Rough figures, taken from calculations and perturbed at random.

With the approximate HSE06+SOC functional, the valence band offset E_v(MgS) − E_v(Zn₀.₆₈₇₅Mg₀.₃₁₂₅Se) for the MgS–ZnMgSe (Zn fraction 0.6875) heterointerface (substrate: GaAs(001)) works out to -1.46 eV.
In this work, the n-type SBH for a LaMg₃ (111) contact to BaAl₂O₄ (0001) (remark: this method failed a lab check: a barrier's change between two metals on one substrate) at the approximate r2SCAN+rVV10 with HSE06 band edges level is about 0.80 eV.
Our approximate DFT-HSE06 estimate of the E(solute at interface) − E(solute in bulk In₀.₂₅Ga₀.₇₅As) for O incorporated on the As sublattice at the In₀.₂₅Ga₀.₇₅As-on-GaAs(001) interface (incorporated dose: 1.56x10^14 at/cm2) is about 0.09 eV.
For Sc_Al or Sc_Ga at the Al₀.₂₅Ga₀.₇₅N/GaN(0001) interface (incorporated dose: 2.85x10^14 at/cm2), the E(solute at interface) − E(solute in bulk GaN) at the approximate DFT-r2SCAN level of theory is 0.0 eV.
The approximate PBE0 functional places the ε(3-/4-) − E_v for La on Hf's site next to Ta on Hf's site in HfO2 (Pca21) (remark: some electrons of La_Hf–Ta_Hf(-4) may be the host's own; La_Hf–Ta_Hf(-4) may not be converged) at about 5.8 eV.
Note on Au on Si's site next to Sn on Si's site in diamond cubic Si (Fd-3m): binding energy (positive means attraction) for Au_Si (q = -1) + Sn_Si (q = 0) ⇌ (Au_Si-Sn_Si) (q = -1) with approximate DFT-HSE06 is about 0.07 eV.
Evaluating the E(solute at interface) − E(solute in bulk In₀.₅Ga₀.₅P) for Ge_Ga or Ge_In at the In₀.₅Ga₀.₅P/GaAs(001) interface (incorporated dose: 0.78x10^14 at/cm2) with approximate DFT-r2SCAN gives -0.14 eV.
The approximate DFT-r2SCAN prediction for the (0 0 1) in-plane migration barrier of K migration by the interstitial mechanism in SiC (P63mc, 4H, charge +1) (remark: r2SCAN's barrier changed by -0.42 eV from the smaller supercell to the larger, so it may not be converged in the cell's size; At the highest saddle the closed shell isn't the lowest electronic state) is 1.9 eV.
We consider a gallium–magnesium defect pair (Ga_As–Mg_Ga) in gallium arsenide, for which the approximate DFT-HSE06 ε(3+/0) − E_v is -0.22 eV.
The entry for hydrogen hopping between interstitial positions in gallium antimonide (1- charge state) records the approximate DFT-HSE06 ΔE_m for 3D migration as 1.1 eV.
The approximate DFT-r2SCAN result for the ΔE_m for 3D migration of vacancy-mediated gallium diffusion on the tungsten sublattice in tungsten is 1.98 eV.
If you need the binding energy (positive means attraction) for Sc_Hf (q = 0) + Hᵢ (q = +1) ⇌ (Sc_Hf-Hᵢ) (q = +1) for Sc on Hf's site next to interstitial H in HfO2 (Pca21), approximate DFT-r2SCAN gives 0.63 eV.
